ML estimates for possibly hypothetical materials (not simulated directly):

Crystal  Symmetry  Method  Shear modulus [GPa]
NbVSiAs3  Cm  ML-r²SCAN  92
VO(PO4)  Pnma  ML-r²SCAN  41.8
SrLa6In7Ag9Pt2  P3  ML-r²SCAN  23.3
GeNbC  P3m1  ML-r²SCAN  93
SrMg9Zn3  C2/m  ML-r²SCAN  29.0
Li7Mn3In3Ni3O18  R-3m  ML-r²SCAN+rVV10  72
Sr2Sc2In3  Cmcm  ML-r²SCAN+rVV10  24.1
AgAl5S8  R3  ML-r²SCAN+rVV10  38.2
ScNbC  P4/nmm  ML-r²SCAN  71
PrTa7C4Br4  P42/mnm  ML-r²SCAN  37.1
RbCoP3O9  P63/mmc  ML-r²SCAN  30.7
Zn6Ge3N4  Ccce  ML-GGA-PBEsol  44.9
HgAu3  P63/mmc  ML-r²SCAN+rVV10  15.3
Zr14Ga3GeIr7Rh15  P-4m2  ML-r²SCAN  65
PaPdGa5  Imm2  ML-r²SCAN  48.1
Ba2Pt4Ge3Sb  P4mm  ML-r²SCAN  29.1
LaHg  Pmma  ML-r²SCAN  17.4
PbBiZrO4Cl  P21/c  ML-r²SCAN+rVV10  31.4
Mn2Co2MoAu6N  P4mm  ML-r²SCAN  41.3
Sc2TiO5  C2/m  ML-r²SCAN+U  68
Si3H4  P21/m  ML-r²SCAN  7.4
NdScPt  P2/c  ML-r²SCAN  19.4
Na2Pt(IO3)6  R-3  ML-r²SCAN  22.5
Li2ZrV3Ag3O13  P-1  ML-r²SCAN  25.2